Properties predicted by machine learning:

amorphous Hf50Y27Zr23 oxynitride with 5% N | ML-r2SCAN with HSE06's shift (remark: a learned potential made the glass; this method failed a lab check) | estimated Tauc gap: 4.47 eV
GeS glass (atomic ratio Ge:S = 25:75) | ML-r2SCAN with HSE06's shift (remark: a learned potential made the glass; this method failed a lab check) | estimated Tauc gap: 2.41 eV
amorphous Ti62Ta38 oxide | ML-r2SCAN with HSE06's shift (remark: a learned potential made the glass; this method failed a lab check) | estimated Tauc gap: 4.17 eV
ZrBiWOx glass (Zr:Bi:W = 73:15:12) | ML-r2SCAN with HSE06's shift (remark: a learned potential made the glass; this method failed a lab check) | estimated Tauc gap: 4.05 eV
amorphous Si42Nb31Hf27 oxide | ML-r2SCAN with HSE06's shift (remark: a learned potential made the glass; this method failed a lab check) | estimated Tauc gap: 4.59 eV
Ga-O-N glass (N/(N+O) = 0.82) | ML-r2SCAN with HSE06's shift (remark: a learned potential made the glass; this method failed a lab check) | estimated Tauc gap: 2.60 eV
NbTaAlOx glass (Nb:Ta:Al = 50:25:25) | ML-r2SCAN with HSE06's shift (remark: a learned potential made the glass; this method failed a lab check) | estimated Tauc gap: 4.35 eV
In–Ga–Sn–Se glass (11 at.% In, 10 at.% Ga, 5 at.% Sn and 74 at.% Se) | ML-r2SCAN with HSE06's shift (remark: a learned potential made the glass; this method failed a lab check) | estimated Tauc gap: 1.20 eV
LaWZnNbOx glass (La:W:Zn:Nb = 32:26:22:20) | ML-r2SCAN with HSE06's shift (remark: a learned potential made the glass; this method failed a lab check) | estimated Tauc gap: 4.32 eV
Ta-Al-O-N glass (cation ratio Ta:Al = 63:37, N/(N+O) = 0.72) | ML-r2SCAN with HSE06's shift (remark: a learned potential made the glass; this method failed a lab check) | estimated Tauc gap: 3.16 eV
Ga–Ge–Te glass (21 at.% Ga, 31 at.% Ge and 48 at.% Te) | ML-r2SCAN with HSE06's shift (remark: a learned potential made the glass; this method failed a lab check) | estimated Tauc gap: 0.61 eV
HfLaAlOx glass (Hf:La:Al = 90:5:5) | ML-r2SCAN with HSE06's shift (remark: a learned potential made the glass; this method failed a lab check) | estimated Tauc gap: 5.51 eV
amorphous Si74Zr26 oxynitride with 50% N | ML-r2SCAN with HSE06's shift (remark: a learned potential made the glass; this method failed a lab check) | estimated Tauc gap: 3.73 eV
AlSrHfTiOx glass (Al:Sr:Hf:Ti = 65:12:12:11) | ML-r2SCAN with HSE06's shift (remark: a learned potential made the glass; this method failed a lab check) | estimated Tauc gap: 4.56 eV
AlHfTiTaOx glass (Al:Hf:Ti:Ta = 47:36:9:8) | ML-r2SCAN with HSE06's shift (remark: a learned potential made the glass; this method failed a lab check) | estimated Tauc gap: 4.39 eV
PbGaAlOx glass (Pb:Ga:Al = 58:30:12) | ML-r2SCAN with HSE06's shift (remark: a learned potential made the glass; this method failed a lab check) | estimated Tauc gap: 2.96 eV
SiInZnAlOx glass (Si:In:Zn:Al = 36:33:23:8) | ML-r2SCAN with HSE06's shift (remark: a learned potential made the glass; this method failed a lab check) | estimated Tauc gap: 3.42 eV
amorphous Si69B18Ti13 oxide | ML-r2SCAN with HSE06's shift (remark: a learned potential made the glass; this method failed a lab check) | estimated Tauc gap: 5.13 eV
ZnSiLaAlOx glass (Zn:Si:La:Al = 45:32:13:10) | ML-r2SCAN with HSE06's shift (remark: a learned potential made the glass; this method failed a lab check) | estimated Tauc gap: 4.62 eV
TaBiSiOx glass (Ta:Bi:Si = 50:26:24) | ML-r2SCAN with HSE06's shift (remark: a learned potential made the glass; this method failed a lab check) | estimated Tauc gap: 4.46 eV
TiBiZrOx glass (Ti:Bi:Zr = 63:30:7) | ML-r2SCAN with HSE06's shift (remark: a learned potential made the glass; this method failed a lab check) | estimated Tauc gap: 3.71 eV
amorphous Si55Al29Y16 oxide | ML-r2SCAN with HSE06's shift (remark: a learned potential made the glass; this method failed a lab check) | estimated Tauc gap: 6.54 eV
HfSiBZnOx glass (Hf:Si:B:Zn = 60:21:16:3) | ML-r2SCAN with HSE06's shift (remark: a learned potential made the glass; this method failed a lab check) | estimated Tauc gap: 5.75 eV
Si-Hf-Zr-O-N glass (cation ratio Si:Hf:Zr = 41:36:23, N/(N+O) = 0.47) | ML-r2SCAN with HSE06's shift (remark: a learned potential made the glass; this method failed a lab check) | estimated Tauc gap: 3.59 eV